Within ML-r²SCAN with hybrid band edges, amorphous La2Si2O7 on AlGaAs2 (remark: a learned potential made the glass; this method failed a lab check) is found to have a CBO (La$_{2}$Si$_{2}$O$_{7}$ relative to AlGaAs$_{2}$) of 2.02 eV. amorphous Y$_{0.7}$Hf$_{0.3}$SeN$_{0.43}$ on a 4H-SiC substrate was studied in ML-r²SCAN with hybrid band edges (remark: a learned potential made the glass; this method failed a lab check), where its CBO (Y$_{0.7}$Hf$_{0.3}$Se$_{1}$N$_{0.43}$ relative to 4H-SiC) equals -0.11 eV. amorphous B0.8P0.2O1.7 on GaN was studied in ML-r²SCAN with hybrid band edges (remark: a learned potential made the glass; this method failed a lab check), where its CBO (B$_{0.8}$P$_{0.2}$O$_{1.7}$ relative to GaN) equals 4.79 eV. Within ML-r²SCAN with hybrid band edges, amorphous Be$_{0.5}$Pr$_{0.5}$O$_{0.91}$N$_{0.39}$ on a monolayer MoS$_{2}$ substrate (remark: a learned potential made the glass; this method failed a lab check; 4f levels left out) is found to have a CBO (Be$_{0.5}$Pr$_{0.5}$O$_{0.91}$N$_{0.39}$ relative to MoS$_{2}$) of 2.81 eV. amorphous B$_{0.9}$Nb$_{0.1}$O$_{1.6}$ on a monolayer MoS$_{2}$ substrate was studied in ML-r²SCAN with hybrid band edges (remark: a learned potential made the glass; this method failed a lab check), where its CBO (B$_{0.9}$Nb$_{0.1}$O$_{1.6}$ relative to MoS$_{2}$) equals 2.12 eV. Within ML-r²SCAN with hybrid band edges, amorphous Ti$_{0.7}$Nb$_{0.3}$O$_{2.15}$ on a GaN substrate (remark: a learned potential made the glass; this method failed a lab check) is found to have a CBO (Ti$_{0.7}$Nb$_{0.3}$O$_{2.15}$ relative to GaN) of 0.68 eV. amorphous Ti$_{0.8}$Y$_{0.2}$O$_{1.9}$ on a monolayer MoS$_{2}$ substrate was studied in ML-r²SCAN with hybrid band edges (remark: a learned potential made the glass; this method failed a lab check), where its CBO (Ti$_{0.8}$Y$_{0.2}$O$_{1.9}$ relative to MoS$_{2}$) equals 0.90 eV. amorphous Sr$_{0.6}$La$_{0.4}$O$_{1.2}$ on a Ge substrate was studied in ML-r²SCAN with hybrid band edges (remark: a learned potential made the glass; this method failed a lab check), where its CBO (Sr$_{0.6}$La$_{0.4}$O$_{1.2}$ relative to Ge) equals 2.12 eV. amorphous Hf$_{0.6}$Sc$_{0.4}$O$_{1.8}$ on a SiGe substrate was studied in ML-r²SCAN with hybrid band edges (remark: a learned potential made the glass; this method failed a lab check), where its CBO (Hf$_{0.6}$Sc$_{0.4}$O$_{1.8}$ relative to SiGe) equals 2.05 eV. amorphous Ti$_{0.8}$Hf$_{0.2}$O$_{2}$ on an InP substrate was studied in ML-r²SCAN with hybrid band edges (remark: a learned potential made the glass; this method failed a lab check), where its CBO (Ti$_{0.8}$Hf$_{0.2}$O$_{2}$ relative to InP) equals 1.36 eV. Within ML-r²SCAN with hybrid band edges, amorphous P$_{0.9}$Si$_{0.1}$O$_{2.45}$ on a Ge substrate (remark: a learned potential made the glass; this method failed a lab check) is found to have a CBO (P$_{0.9}$Si$_{0.1}$O$_{2.45}$ relative to Ge) of 4.57 eV. Within ML-r²SCAN with hybrid band edges, amorphous Zr$_{0.6}$Si$_{0.4}$O$_{1.71}$N$_{0.19}$ on a GaN substrate (remark: a learned potential made the glass; this method failed a lab check) is found to have a CBO (Zr$_{0.6}$Si$_{0.4}$O$_{1.71}$N$_{0.19}$ relative to GaN) of 1.96 eV. Within ML-r²SCAN with hybrid band edges, amorphous Hf$_{0.8}$Ca$_{0.2}$O$_{1.8}$ on a 4H-SiC substrate (remark: a learned potential made the glass; this method failed a lab check) is found to have a CBO (Hf$_{0.8}$Ca$_{0.2}$O$_{1.8}$ relative to 4H-SiC) of 0.78 eV. Within ML-r²SCAN with hybrid band edges, amorphous Si$_{0.8}$Hf$_{0.2}$O$_{2}$ on a 3C-SiC substrate (remark: a learned potential made the glass; this method failed a lab check) is found to have a CBO (Si$_{0.8}$Hf$_{0.2}$O$_{2}$ relative to 3C-SiC) of 3.45 eV. amorphous Ti$_{0.6}$Be$_{0.4}$O$_{1.37}$N$_{0.15}$ on a 4H-SiC substrate was studied in ML-r²SCAN with hybrid band edges (remark: a learned potential made the glass; this method failed a lab check), where its CBO (Ti$_{0.6}$Be$_{0.4}$O$_{1.37}$N$_{0.15}$ relative to 4H-SiC) equals -0.45 eV. amorphous Sc$_{0.5}$Ti$_{0.5}$O$_{1.27}$N$_{0.32}$ on a monolayer WSe$_{2}$ substrate was studied in ML-r²SCAN with hybrid band edges (remark: a learned potential made the glass; this method failed a lab check), where its CBO (Sc$_{0.5}$Ti$_{0.5}$O$_{1.27}$N$_{0.32}$ relative to WSe$_{2}$) equals 0.50 eV.